ML-r2SCAN meta-GGA gives amorphous Fe–Ni–Sc–B alloy (43 at.% Fe, 16 at.% Ni, 13 at.% Sc and 28 at.% B) (remark: a learned potential made the glass) a density (d) of 6.34 g/cm^3.

ML-r2SCAN meta-GGA predicts that Ag$_3$In$_2$ in P6$_3$/mmc, no. 194 has a G of 23.4 GPa.

ML-DD-r2SCANH with spin-orbit coupling gives Ti2Sn3O10 in Cmmm a predicted energy band gap of 4.24 eV.

an ML model of a dielectric-dependent hybrid + SOC gives the interface of β-Al$_{1.25}$In$_{0.25}$Ga$_{0.5}$O$_3$ with β-AlGa$_{0.75}$In$_{0.25}$O$_3$ on β-Al$_{1.25}$Ga$_{0.75}$O$_3$($\bar{2}$01) (remark: this method failed a lab check) a conduction band lineup (β-AlIn$_{0.25}$Ga$_{0.75}$O$_3$ measured from β-Al$_{1.25}$In$_{0.25}$Ga$_{0.5}$O$_3$) of -0.14 eV.

ML-HSE06 + SOC gives the interface of In$_{0.3125}$Al$_{0.6875}$As$_{0.5625}$P$_{0.4375}$ with AlP on In$_{0.25}$Ga$_{0.75}$As(001) (remark: this method failed a lab check) a valence band lineup (In$_{0.3125}$Al$_{0.6875}$As$_{0.5625}$P$_{0.4375}$ measured from AlP) of 0.25 eV.

an ML model of the study of adsorption in HSE06+D4 (starting from r2SCAN+rVV10's structures) predicts that the (001) surface plane of La$_2$PtAs in Amm2, no. 38 has an adsorption energy E$_{ads}$ of CO calculated using HSE06 with the D4 dispersion correction of -1.55 eV.

ML-r2SCAN meta-GGA gives Sr$_2$SeS in R$\bar{3}$m, no. 166 an average LTC at room temperature excluding isotope scattering, from r2SCAN Boltzmann transport calculations of 8.1 W/(m K).

ML-r2SCAN meta-GGA predicts that Th$_2$TaNb$_2$O$_7$(PO$_4$)$_3$ in P2/c, no. 13 has a G of 53 GPa.

ML-r2SCAN+rVV10 with HSE06 band edges predicts that P-3m1 PtSe2(0001) on I-42d CuGaTe2(103) (remark: this method failed a lab check) has an n-type Schottky barrier height of 0.93 eV.

ML-r2SCAN meta-GGA predicts that Zr$_4$N$_3$ in I4/mmm, no. 139 has an average linear thermal expansivity at room temperature of 6.1 10⁻⁶/K.

ML-r2SCAN meta-GGA gives amorphous Fe72B12Ta11C5 (remark: a learned potential made the glass) a density (d) of 9.01 g/cm^3.

ML-r2SCAN+U and HSE06 gives AlRuVO$_5$ in Cc, no. 9 a high-frequency relative permittivity of 7.05.